ML estimates for materials that may not exist (not calculations)

We ran ML-r2SCAN on Yb2Ca in P-3m1 and found that its universal anisotropic index is 2.32.
When PaCo4In in F-43m is calculated with ML-r2SCAN, the universal anisotropic index is 0.96.
We ran ML-r2SCAN on CeVGa in Pnma and found that its universal anisotropic index is 0.61.
When Ca2CrSe3 in P-3m1 is calculated with ML-r2SCAN, the universal anisotropic index is 0.48.
We ran ML-r2SCAN on EuPd in Pnma and found that its universal anisotropic index is 0.30.
We ran ML-r2SCAN+rVV10 on SnSr2Te4 in R-3m and found that its universal anisotropic index is 2.08.
We ran ML-r2SCAN on Sr4OF6 in P42/nmc and found that its universal anisotropic index is 0.131.
We ran ML-r2SCAN on La5MgCu4 in P4/mmm and found that its universal anisotropic index is 0.197.